# Estimates from a network trained on simulations for possibly hypothetical materials (not simulated directly)

[ML-r²SCAN+rVV10] AgCuS (010) covered by Cu (100) (remark: this method failed a lab check): work of separation per unit area = 1.83 J/m2
[ML-r²SCAN+rVV10] P-3m1 SrMg2N2(0001) on P42/mnm MgF2(100) (remark: this method failed a lab check): work of separation per unit area = 0.65 J/m2
[ML-r²SCAN+rVV10] Ca2Si (100) covered by Pt2Si (100) (remark: this method failed a lab check): work of separation per unit area = 2.22 J/m2
[ML-r²SCAN+rVV10] P42/mnm CrO2(110) on Amm2 La4O4Se3(110) (remark: this method failed a lab check): work of separation per unit area = 1.47 J/m2
[ML-r²SCAN+rVV10] P21/m ZrTe3(001) on R-3m Ca2AsI(0001) (remark: this method failed a lab check): work of separation per unit area = 0.16 J/m2
[ML-r²SCAN+rVV10] Pm-3m HoMg(110) on Pnnm InS(100) (remark: this method failed a lab check): work of separation per unit area = 2.43 J/m2
[ML-r²SCAN+rVV10] Co2FeAl (100) covered by TaAs2 (20-1) (remark: this method failed a lab check): work of separation per unit area = 3.57 J/m2
[ML-r²SCAN+rVV10] Au (111) covered by Hf3AlN (021) (remark: this method failed a lab check): work of separation per unit area = 3.75 J/m2
[ML-r²SCAN+rVV10] Pm-3m FeCo(110) on Fm-3m Li2O(111) (remark: this method failed a lab check): work of separation per unit area = 0.65 J/m2
[ML-r²SCAN+rVV10] P-3m1 SnS2(0001) on P42/mnm TiO2(100) (remark: this method failed a lab check): work of separation per unit area = 0.23 J/m2
[ML-r²SCAN+rVV10] P-3m1 SrMg2N2(0001) on Pnma Ca2Sn(100) (remark: this method failed a lab check): work of separation per unit area = 0.99 J/m2
[ML-r²SCAN+rVV10] Si2N2O (010) covered by WS2 (0001), fit 3 (remark: this method failed a lab check): work of separation per unit area = 0.34 J/m2
[ML-r²SCAN+rVV10] AlInP2 (100) [zincblende (110)] covered by AlInAs2 (100) [zincblende (110)] (remark: this method failed a lab check): work of separation per unit area = 2.06 J/m2
[ML-r²SCAN+rVV10] PdCoO2 (01-15) covered by Al4C3 (0001) (remark: this method failed a lab check): work of separation per unit area = 2.30 J/m2
[ML-r²SCAN+rVV10] TaSe3 (001) covered by Ag (100) (remark: this method failed a lab check): work of separation per unit area = 1.00 J/m2
[ML-r²SCAN+rVV10] PbBi2S4 (001) covered by AuSn4 (010) (remark: this method failed a lab check): work of separation per unit area = 0.53 J/m2
[ML-r²SCAN+rVV10] BaAgSb (10-10) covered by Sr2Ta2O7 (010), fit 2 (remark: this method failed a lab check): work of separation per unit area = 0.47 J/m2
[ML-r²SCAN+rVV10] Zr9S2 (001) covered by SrBi2O4 (100) (remark: this method failed a lab check): work of separation per unit area = 2.15 J/m2
[ML-r²SCAN+rVV10] Er (10-10) covered by Au (111) (remark: this method failed a lab check): work of separation per unit area = 3.81 J/m2
[ML-r²SCAN+rVV10] rhombohedral Al2O3 (0001) covered by Cu3Al (001) (remark: this method failed a lab check): work of separation per unit area = 1.39 J/m2
[ML-r²SCAN+rVV10] Fm-3m Ar(111) on Pm-3m KHgF3(100) (remark: this method failed a lab check): work of separation per unit area = 0.17 J/m2
[ML-r²SCAN+rVV10] RbPrSe2 (0001) covered by IrGe (101) (remark: this method failed a lab check): work of separation per unit area = 0.38 J/m2
[ML-r²SCAN+rVV10] CrB4 (101) covered by TiSi2 (010) [Cmcm] (remark: this method failed a lab check): work of separation per unit area = 3.39 J/m2
[ML-r²SCAN+rVV10] CrN (100) covered by In2Ge2O7 (010) (remark: this method failed a lab check): work of separation per unit area = 1.67 J/m2
[ML-r²SCAN+rVV10] RbLuSe2 (11-20) covered by BaO2H2 (001), fit 2 (remark: this method failed a lab check): work of separation per unit area = 0.78 J/m2
[ML-r²SCAN+rVV10] P-6m2 InSe(0001) on Fm-3m KCl(100) (remark: this method failed a lab check): work of separation per unit area = 0.18 J/m2
[ML-r²SCAN+rVV10] BeSiN2 (010) covered by Ag (111), fit 2 (remark: this method failed a lab check): work of separation per unit area = 1.16 J/m2
[ML-r²SCAN+rVV10] Gd3NbO7 (100) covered by PtP2 (100) (remark: this method failed a lab check): work of separation per unit area = 1.42 J/m2
[ML-r²SCAN+rVV10] Th (100) covered by KF (100) (remark: this method failed a lab check): work of separation per unit area = 0.57 J/m2
[ML-r²SCAN+rVV10] P63/mmc Ti(0001) on P-421m BaSe3(100) (remark: this method failed a lab check): work of separation per unit area = 3.80 J/m2
[ML-r²SCAN+rVV10] HfS2 (0001) covered by Sc2C (01-11) (remark: this method failed a lab check): work of separation per unit area = 1.56 J/m2
[ML-r²SCAN+rVV10] cubic ZnS (100) covered by cubic ZnS (110), fit 2 (remark: this method failed a lab check): work of separation per unit area = 0.72 J/m2